{"formula": "Ag2SiS3", "sg": "Cc", "xc": "ML-DFT (r2SCAN)", "Frohlich constant for electrons": 0.64}
{"formula": "GeSe", "sg": "Pmn21", "case": "T = 300 K", "xc": "ML-r2SCAN+rVV10", "lattice thermal conductivity at a grain size of 100 nm [W/(m·K)]": 3.78}